- Ba2CaY2GeO8 (P21/m): ML-r2SCAN elastic constant (C13) 64 GPa
- InKTe2O8 (Cm): ML-r2SCAN+rVV10 elastic constant (C13) 42 GPa
- Ca3In2Ga4 (C2/m): ML-r2SCAN elastic constant (C13) 21 GPa
- V6NbCo (Cmmm): ML-r2SCAN elastic constant (C13) 146 GPa
- CaLu2GaO (P4/mmm): ML-r2SCAN elastic constant (C13) 41 GPa
- Ni5Ge2As4Se2 (Pba2): ML-r2SCAN elastic constant (C13) 77 GPa
- Rh3Cu2Sb (P-3m1): ML-r2SCAN elastic constant (C13) 132 GPa
- Sr3Ca33ZrSc4Au5 (Amm2): ML-r2SCAN elastic constant (C13) 16 GPa
- Ra5Mo5O14 (Pbam): ML-r2SCAN+U elastic constant (C13) 78 GPa
- Te4H6CuO6 (P21/c): ML-r2SCAN+rVV10 elastic constant (C13) 15 GPa
- UNiSi (Pnma): ML-r2SCAN elastic constant (C13) 83 GPa
- Sc2AlPdAu (Immm): ML-r2SCAN elastic constant (C13) 85 GPa